Estimates, from a fitted model

Table. ML-estimated band gap [eV].
Al4C4Ge | 2.3
BaTi4(AsO4)6 | 3.2
Cs0.6Rb0.4SnI3 | 1.4
Na2In2SnS6 | 2.6
Ba0.5Sr0.5Si2 | 1.2
SrZnGeSe4 | 2.5
Si0.6Ge0.4O2 (P42/mnm, No. 136) | 6.7
Ba0.1Na2Sr0.9Nb2O7 (Cmcm, No. 63) | 3.5
Rb2Ge3CdSe8 | 2.2
Rb4BiAs3Rh3S11 | 1.4
CdSe0.63S0.37 | 1.9
In2SiS3 | 2.1
K0.9Na0.1AlH4 | 5.9
Ho2Gd3Sc3O12 | 5.6
LiNb3(LaO3)4 | 1.3
CsLaSe2 (R-3m, No. 166) | 3.2
Sc3Tl3Se10 | 1.1
Na5MoO4F | 2.9
PtS1.9O0.1 | 0.9
Mn4As2O9 (P-3c1, No. 165) | 3.7
C2 Cd2Sn2As3P | 0.47
La4Te2ON2 | 1.7
Li0.25Rb0.75Nb3Bi4O12 | 3.1
Mn2TeMoO7 | 3.0